Estimated by a model fitted to DFT

Formula & Functional & Remark & Work of separation [J/m²] \\
\hline
Pd (001) deposited on rock salt-type TaC (110) & ML-r2SCAN+rVV10 & this method has passed no lab check, and failed one on pairs that react & 4.4 \\
cubic Mo$_{3}$Ga (100) on ferroelectric orthorhombic ZrO$_{2}$ (100) & ML-r2SCAN+rVV10 & this method failed a lab check: work of separation & 2.2 \\